Surrogate-model predictions

crystal, case, functional, migration barrier [eV]
4H-SiC, "vacancy-assisted diffusion of substitutional fluorine on silicon sites, q = -2", ML-estimated DFT-r2SCAN, 5.34